Estimated by a model fitted to DFT

With surrogate r2SCAN+rVV10, we obtain for W(110) bonded to ZnTiO₃(101̄4) (remark: this method failed a lab check: a work of adhesion's change between two substrates) a work of separation of 2.11 J m⁻².

With surrogate r2SCAN+rVV10, we obtain for Fm-3m SrCl2(111) on I-42d CuGaS2(101) a work of separation of 0.29 J m⁻².